Formula, Symmetry, Theory, Result
Ba(OH)Br, Pnma, ML-r2SCAN, isochoric specific heat at 298 K 0.340 J/(g K)
Sb2Se2S, P63mc, ML-r2SCAN+rVV10 and r2SCAN, electron Frohlich coupling 0.60
HfMn2ZnCu4Sn, Ima2, ML-r2SCAN, rms Fermi velocity 3.20 ×10⁵ m/s
MnInTaO4, Imma, ML-r2SCAN+U, magnetisation 0.004 T